ML-HSE06 with spin–orbit coupling gives In0.25Ga0.75As0.75Sb0.25/Zn0.1875Mg0.8125Se on GaAs0.8125Sb0.1875(001) (remark: this method failed a lab check) an electron barrier from In0.25Ga0.75As0.75Sb0.25 into Zn0.1875Mg0.8125Se of 0.57 eV.

ML-HSE06 with spin–orbit coupling predicts that In0.3125Ga0.6875Sb/Al0.625Ga0.375Sb on InP(110) (remark: this method failed a lab check) has an electron barrier from In0.3125Ga0.6875Sb into Al0.625Ga0.375Sb of 0.22 eV.